# Surrogate-model predictions for materials that may not exist (not simulated directly)

AgZnVO₄ (101) (Pnma), from the bulk band edges by ML-DFT-HSE06 → ionization potential 7.2 eV
amorphous Ge34S58Se8 by ML-r2SCAN+D3 (remark: a learned potential made the glass) → formation energy -0.3 eV/atom
Tl5Se2F13 (C2/m) by ML-DFT-r2SCAN → static dielectric constant 18
junction between InAs and In₀.₄₃₇₅Al₀.₅₆₂₅As₀.₇₅Sb₀.₂₅, pseudomorphic on InP(001) by ML-HSE06 + spin-orbit coupling (remark: this method failed a lab check) → hole barrier from the first layer into the second 0.1 eV
Ag₅Zr₂F₁₃ (C2/m) by ML-DFT-r2SCAN → static dielectric constant 11
Ti₂AlN/ZnSe(001) by ML-DFT-r2SCAN → interface energy -0.9 J/m²
rock salt-type HfC(001)/In(101) interface by ML-r2SCAN+rVV10 (remark: this method failed a lab check) → work of separation 1.6 J/m²
K2InGe4O10(OH) (P-1) by ML-DFT-HSE06 → estimated band gap 4.7 eV